Rough figures, taken from calculations and perturbed at random

{"compound": "zinc telluride", "system": "Niᵢ migration, q=+1, unpaired electrons: 1", "method": "approximate r2SCAN meta-GGA", "remark": "By the program's test, r2SCAN's top is a crossing of two electronic states, and not a smooth saddle", "migration barrier (in all three dimensions) [eV]": 0.56}